These calculated values have been blurred a little, so none is exact.

The approximate r²SCAN prediction for the energy change on moving from the main interface site to an interstitial site in the interior of In0.5Ga0.5P of the In0.5Al0.5P/In0.5Ga0.5P(001) heterojunction with an interfacial Cl interstitial (1.55 x 10^14 cm^-2) is 0.17 eV.
When Zn substituting for Ge at the interface between GaAs and the Ge(001) substrate (1.55 x 10^14 cm^-2) is treated with approximate r²SCAN, the relative energy (Ge site in the 7th atomic layer of Ge vs. main interface site) is 0.62 eV.
In the approximate HSE06 description of Te substituting for Ge at the interface between GaAs and the Ge(110) substrate (1.46 x 10^14 cm^-2), the site energy w.r.t. the main interface site (substitutional, bulk-like Ge) is about 0.27 eV.
The entry for tin incorporated on aluminum, gallium or indium sites at the interface between In0.5Al0.5P and the In0.5Ga0.5P(001) substrate (1.55 x 10^14 cm^-2) records the approximate r²SCAN relative energy (Ga site in the 2nd atomic layer of In0.5Ga0.5P vs. main interface site) as about 0.0 eV.
The E(P site, bulk In0.5Ga0.5P) − E(main interface site) for Bi in place of As or P at the interface of In0.5Ga0.5P on GaAs(001) (1.56×10¹⁴ per cm²), according to approximate HSE06, is about 0.1 eV.
The impurity energy on the In sublattice in the first atomic plane of InP, referenced to the principal interfacial site that approximate HSE06 assigns to Sn substituting for Al or In at the In0.5Al0.5As/InP(001) interface (1.43 x 10^14 cm^-2) is 0.09 eV.
For Si substituting for Ga or In at the In0.25Ga0.75As/GaAs(001) interface (1.56 x 10^14 cm^-2), the approximate HSE06 E(Ga site, bulk GaAs) − E(main interface site) is 0.07 eV.
System: Li in an interfacial interstitial site of the Ge-on-Si(110) heterostructure (1.59 x 10^14 cm^-2); functional: approximate HSE06; E_rel of an interstitial in bulk Ge vs. the main interface site: about 0.0 eV.
Question: For interstitial Cl at the GaAs/Ge(001) interface (1.55 x 10^14 cm^-2) (remark: another sort of site lies lower), what is the E_rel of an interstitial in bulk Ge vs. the main interface site in approximate HSE06? Answer: 0.13 eV.
Going by approximate r²SCAN, the impurity energy on the Ge sublattice in the first atomic plane of Si0.5Ge0.5, referenced to the principal interfacial site for Al in place of Ge or Si at the interface of Si0.5Ge0.5 on Ge(001) (1.55×10¹⁴ per cm²) (remark: the alloy is an ordered stand-in) should be 0.1 eV.
System: In in place of Ge or Si at the interface of Si on Si0.75Ge0.25(001) (1.66×10¹⁴ per cm²) (remark: the alloy is an ordered stand-in); functional: approximate HSE06; site energy w.r.t. the main interface site (substitutional, bulk-like Si): about 0.17 eV.
[approximate r²SCAN] The site energy w.r.t. the main interface site (substitutional, bulk-like Si) for Bi incorporated on Ge or Si sites at the boundary between the Si0.5Ge0.5 layer and the underlying Si(001) (1.69 x 10^14 cm^-2) (remark: the alloy is an ordered stand-in) is about -0.03 eV.
The predicted E(Ge site, bulk Si0.5Ge0.5) − E(main interface site) for Al incorporated on Ge or Si sites at the boundary between the Si0.5Ge0.5 layer and the underlying Si(110) (1.19 x 10^14 cm^-2) (remark: the alloy is an ordered stand-in), using approximate r²SCAN, is about -0.01 eV.
The table lists the approximate HSE06 energy change on moving the impurity from the main interface site to a substitutional site in the second atomic layer of Si for the Ge/Si(001) heterostructure with an interfacial Ge or Si atom replaced by Te (1.69 x 10^14 cm^-2) as 0.06 eV.
The table lists the approximate HSE06 relative energy (Ga site in the 2nd atomic layer of GaSb vs. main interface site) for the InAs/GaSb(001) heterojunction with an interfacial B_Ga defect (1.33 x 10^14 cm^-2) as 0.0 eV.
